Machine-learning estimates, not calculations

crystal	space group	case	method	migration barrier [eV]
zincblende zinc telluride	F-43m	aluminum diffusing interstitially, -1 charge state	ML-r²SCAN	0.95
3C-silicon carbide	F-43m	chromium diffusing interstitially, +3 charge state	surrogate r²SCAN	2.88
diamond-cubic carbon	Fd-3m	palladium diffusing interstitially, +2 charge state	ML-predicted r²SCAN	3.3
diamond-cubic germanium	Fd-3m	tantalum diffusing interstitially, +2 charge state	ML-r²SCAN	1.57
monoclinic hafnium oxide	P21/c	silver diffusing interstitially, neutral	surrogate r²SCAN	2.05
CdTe	F-43m	Ti migration by the interstitial mechanism, zinc-blende, charge +1	ML-estimated r²SCAN	1.03
wurtzite beryllium oxide	P63mc	indium diffusing interstitially, +3 charge state	ML-estimated r²SCAN	1.8
anatase titanium dioxide	I41/amd	palladium diffusing interstitially, +4 charge state	surrogate r²SCAN	1.61
ZrSiO4	I41/amd	Se migration by the vacancy mechanism, zircon-type, on O's site, paired with a vacancy of O, charge -2	surrogate r²SCAN	4.38
rocksalt titanium carbide	Fm-3m	diffusion of the Pd(Ti)-Vac(Ti) complex	ML-r²SCAN	4.76
wurtzite zinc oxide	P63mc	phosphorus diffusing interstitially, +1 charge state	ML-estimated HSE06	1.26
SnO	P4/nmm	Nb migration by the interstitial mechanism, tetragonal, charge +3	ML-estimated HSE06	1.26
ordered ferroelectric HZO	Pc	manganese diffusing interstitially, +2 charge state	ML-r²SCAN	2.34
ZrO2	P21/c	vanadium migration by the interstitial mechanism, monoclinic, charge +5	surrogate HSE06	1.96
garnet YAG	Ia-3d	diffusion of the Br(O)-Vac(O) complex, +3 charge state	ML-estimated r²SCAN	2.25
LaAlO3	R-3c	Au migration by the interstitial mechanism, rhombohedral, charge +1	ML-r²SCAN	1.13
fluorite-type calcium fluoride	Fm-3m	diffusion of the Si(Ca)-Vac(Ca) complex, neutral	estimated HSE06	1.97
wurtzite aluminum nitride	P63mc	diffusion of the Ag(Al)-Vac(Al) complex, -5 charge state	ML-estimated HSE06	2.32
Si	Fd-3m	Zn migration by the vacancy mechanism, diamond-cubic, on Si's site, paired with a vacancy of Si, charge +2	ML-HSE06	1.31
zincblende gallium arsenide	F-43m	hafnium diffusing interstitially, +1 charge state	ML-estimated r²SCAN	2.01
rocksalt zirconium nitride	Fm-3m	diffusion of the S(Zr)-Vac(Zr) complex	surrogate r²SCAN	3.17
zincblende aluminum arsenide	F-43m	helium diffusing interstitially, neutral	ML-r²SCAN	0.88
La2O3	P-3m1	C migration by the interstitial mechanism, hexagonal, charge 0	surrogate r²SCAN	1.58
Co	P63/mmc	Ni migration by the vacancy mechanism, hcp, on Co's site, paired with a vacancy of Co	surrogate r²SCAN	0.81